Surrogate-model predictions

Q: What does estimated r2SCAN+rVV10 give for a Pnma ThS$_{2}$ (001)/Cmcm SnSe (010) stack?
A: The work of separation per unit area is 0.58 J m⁻².

Q: What does estimated r2SCAN+rVV10 give for a P$\bar{6}$m2 WC (10$\bar{1}$0)/Pm$\bar{3}$m CsAu (100) stack (remark: this method failed a lab check: work of separation)?
A: The work of separation per unit area is 1.27 J m⁻².

Task: estimate the estimated r2SCAN+rVV10 result for a P4/mbm Mo$_{3}$B$_{2}$ (201)/Fdd2 Ba$_{3}$P$_{4}$ (100) stack (remark: this method failed a lab check: work of separation).
Answer: work of separation per unit area 2.51 J m⁻²

Task: estimate the estimated r2SCAN+rVV10 result for Co (0001)/RuSi (110) (caesium chloride structure) (remark: this method has passed no lab check, and failed one on pairs that react).
Answer: interface separation energy 3.82 J m⁻²

Task: estimate the estimated r2SCAN+rVV10 result for P4mm BaTiO3(100) on Fm-3m CdF2(110).
Answer: work of separation per unit area 1.42 J m⁻²

Q: What does estimated r2SCAN+rVV10 give for Fm-3m LaH2(110) on Cmcm SrSn(010)?
A: The work of separation per unit area is 0.7 J m⁻².

Task: estimate the estimated r2SCAN+rVV10 result for Im-3m Fe(110) on Pnma CoB(001).
Answer: work of separation per unit area 4.5 J m⁻²

Task: estimate the estimated r2SCAN+rVV10 result for I4/mmm In(001) on P3121 GeO2(01-11) (remark: this method failed a lab check: work of separation).
Answer: work of separation per unit area 1.94 J m⁻²

Task: estimate the estimated r2SCAN+rVV10 result for a P4$_{2}$/mnm Ti$_{2}$N (110)/Pm$\bar{3}$m RuAl (110) stack.
Answer: work of separation per unit area 4.36 J m⁻²

Task: estimate the estimated r2SCAN+rVV10 result for Cu(111) on KTaO3(110) (cubic perovskite structure) (remark: this method failed a lab check: a work of adhesion's change between two substrates).
Answer: interface separation energy 0.87 J m⁻²

Q: What does estimated r2SCAN+rVV10 give for an I4/mcm Ni$_{2}$B (110)/Pm$\bar{3}$m Po (100) stack?
A: The work of separation per unit area is 2.35 J m⁻².

Task: estimate the estimated r2SCAN+rVV10 result for R-3 Ba2BiSbO6(01-12) on P4/nmm LaOCl(001).
Answer: work of separation per unit area 0.32 J m⁻²

Task: estimate the estimated r2SCAN+rVV10 result for a Fd$\bar{3}$m Ge (111)/P$\bar{3}$m1 BaMg$_{2}$Sb$_{2}$ (0001) stack.
Answer: work of separation per unit area 1.06 J m⁻²

Task: estimate the estimated r2SCAN+rVV10 result for a C2/c BiVO$_{4}$ (11$\bar{1}$)/R$\bar{3}$m YOF (0001) stack.
Answer: work of separation per unit area 0.4 J m⁻²

Q: What does estimated r2SCAN+rVV10 give for a R3m NiS (02$\bar{2}$1)/P6$_{3}$/mmc Ti$_{2}$GaC (0001) stack?
A: The work of separation per unit area is 4.42 J m⁻².

Task: estimate the estimated r2SCAN+rVV10 result for a Pnnm CuSe$_{2}$ (101)/F$\bar{4}$3m GaN (100) stack (remark: this method failed a lab check: work of separation).
Answer: work of separation per unit area 2.35 J m⁻²